Surrogate-model predictions

Task: estimate the estimated DFT-r2SCAN result for diffusion of the As_In-V_In complex in In₂O₃ (space group Ia-3) (bixbyite, singly negative).
Answer: migration barrier 2.41 eV